These calculated values have been blurred a little, so none is exact

According to approximate HSE06, substitutional O on the C sublattice beside O at a C site in 4H-SiC has a 0/-1 ionization level above the VBM of 3.59 eV.
According to approximate HSE06, a nearest-neighbor pair of N at an O site and In at a Ga site in beta-Ga2O3 (C2/m) has an energy of the 0/-1 transition above the valence band top of 2.52 eV.
At the approximate HSE06 level, Cd on Ga's site next to Sc on Ga's site in wurtzite GaN shows an energy released by the reaction Cd_Ga(0) + Sc_Ga(0) → Cd_Ga–Sc_Ga(0) of 0.14 eV.
According to approximate HSE06, the -2 state of vacancy-assisted Zr on Ga sites (with V_Ga) in zinc-blende GaSb has a rate-limiting migration barrier (at least along [1 2 -1]) of 1.93 eV.
At the approximate HSE06 level, the Si_Y-Zr_Y complex in bixbyite Y2O3 shows a binding energy when E_F lies at the host's own trapped hole's level of -0.47 eV.
At the approximate HSE06 level, the nearest-neighbour configuration of the H_i defect and the Mg-on-Sc substitution in bixbyite Sc2O3 shows a binding energy (positive if they attract) (between neutral defects) of 5.34 eV.
According to approximate HSE06, a single Hf vacancy as a nearest neighbour of Li at an interstitial site in monoclinic HfO2 (remark: the host may rearrange around v_Hf(-2)) has a stabilization energy of the pair in v_Hf(-2) + Li_i(+1) → v_Hf–Li_i(-1) of 3.27 eV.
At the approximate r2SCAN level, C migration by the vacancy mechanism in MgO (Fm-3m) (rock-salt, on O's site, paired with a vacancy of O, charge -2) shows a migration barrier (in all three dimensions) of 4.49 eV.
At the approximate HSE06 level, Li interstitial, q = +1 in BN (P63/mmc) (hexagonal) shows an activation energy for migration (within the (0 0 1) plane) of 0.68 eV.
At the approximate HSE06 level, a complex of F substituting for O and a missing O atom in rutile GeO2 (P42/mnm) shows a +1/0 level relative to the VBM of 3.64 eV.
According to approximate HSE06, the 1NN complex of Mg substituting for Zr with a single Mg atom replacing Zr in monoclinic ZrO2 has a transition level below conduction band (-2/-4) of 3.52 eV.
At the approximate HSE06 level, the S_Ge-F_i complex in germanium shows a binding energy evaluated at the valence band's top of 1.18 eV.
According to approximate HSE06, a copper atom occupying a zinc site in wurtzite ZnO has a transition level above valence band (+1/0) of -0.18 eV.
At the approximate HSE06 level, the Ta_Mo substitutional defect paired with Cl on the S sublattice at nearest-neighbour distance in molybdenite (MoS2) (P63/mmc) shows a binding energy (positive if they attract) (Cl_S(0) + Ta_Mo(-1) → Cl_S–Ta_Mo(-1)) of 0.23 eV.
At the approximate r2SCAN level, Pd interstitial carrying total charge +2 in ZrSiO4 (I41/amd) (zircon-type) shows a migration energy (along [0 0 1]) of 0.59 eV.
At the approximate r2SCAN level, the S interstitial carrying total charge +2 in BeO (P63mc) (wurtzite) shows a kinetic barrier to long-range diffusion (along [1 1 0]) of 0.76 eV.